Estimated by a model fitted to DFT

Formula, Theory, Remark, Ideal work of separation (W_sep) [J m⁻²]
cubic V3Sb (111) on cubic Ge (111), surrogate r2SCAN+rVV10, this method failed a lab check: work of separation, 3.4
NaCl-type NaI (100) on cubic K2SnCl6 (100), surrogate r2SCAN+rVV10, -, 0.2
tetragonal TiH2 (101) on hexagonal TaSi2 (0001), surrogate r2SCAN+rVV10, -, 2.9
body-centered cubic Nb (110) on cubic YNiBi (110), surrogate r2SCAN+rVV10, this method failed a lab check: work of separation, 3
antifluorite Ir2P (100) on tetragonal CuGaS2 (110), surrogate r2SCAN+rVV10, this method failed a lab check: work of separation, 2.1
cubic Mo3Si (110) on tetragonal MnAl (001), surrogate r2SCAN+rVV10, -, 4.9
Pm-3m CsBr(110) on I-42m Cu2ZnGeSe4(101), surrogate r2SCAN+rVV10, -, 0.3
antifluorite Ir2P (100) on rhombohedral NaLuS2 (10-14), surrogate r2SCAN+rVV10, this method failed a lab check: work of separation, 1.9
monoclinic HfZrO4 (10-2) [ferroelectric hafnia (210)] on rhombohedral Fe2O3 (01-12), surrogate r2SCAN+rVV10, -, 1.9
cubic HoTe (100) on tetragonal CrO2 (110), surrogate r2SCAN+rVV10, -, 2.7
hexagonal Nb5N6 (10-12) on tetragonal Ta5Si3 (110), surrogate r2SCAN+rVV10, -, 4
tetragonal TiAl3 (112) on cubic antiperovskite Sr3BiN (110), surrogate r2SCAN+rVV10, this method failed a lab check: work of separation, 0.9